ML estimates for possibly hypothetical materials (not first-principles results)

Ag5B(11-23) surface (R32, rhombohedral)
functional: ML-r2SCAN+rVV10
surface energy per unit area: 1.22 J/m2

Ba2GeSi2O7(001) surface (P-42_1m, tetragonal)
functional: ML-DFT (r2SCAN)
IP: 2.76 eV

film of R3m MoS2(0001) on Immm LiC(112)
functional: ML-r2SCAN+rVV10 with HSE06 band edges
ΔEv (MoS2 relative to LiC): 1.27 eV

Cu(Cd) alloy at 650 K
functional: ML-DFT (r2SCAN)
ΔG_seg (bulk → GB): -0.50 eV

Ti3NbAl2N2 (P3m1, trigonal), neutral N-site vacancy, in the nitrogen-rich limit
functional: ML-DFT (r2SCAN)
defect formation energy: 4.26 eV

a-Si–B–Zr–Mg–O (27.94 at.% Si, 3.07 at.% B, 2.39 at.% Zr, 0.68 at.% Mg and 65.93 at.% O)
functional: ML-r2SCAN+rVV10
remark: a learned potential made the glass
modulus of elasticity: 61 GPa

Mg2Ag5Al (Pbam)
functional: ML-DFT (r2SCAN)
ħω_p: 7.28 eV

a-In–W–O (37.5 at.% In, 1.6 at.% W and 60.9 at.% O)
functional: ML-DFT (r2SCAN)
remark: a learned potential made the glass
ε(0): 16.9

amorphous Ti80Y20 oxynitride with 7% N
functional: ML-r2SCAN+rVV10
remark: a learned potential made the glass
energy of formation ΔEf: -3.32 eV/atom

Ti3BO6 (R3, rhombohedral), neutral O-site vacancy, in the oxygen-rich limit
functional: ML-DFT (r2SCAN)
defect formation energy: 6.13 eV

Al(V) alloy at 600 K
functional: ML-DFT (r2SCAN)
ΔG_seg (bulk → GB): -0.22 eV

a-Zr–B–Pb–O–N (22.1 at.% Zr, 9.8 at.% B, 9 at.% Pb, 41.4 at.% O and 17.7 at.% N)
functional: ML-r2SCAN+rVV10
remark: a learned potential made the glass
modulus of elasticity: 89 GPa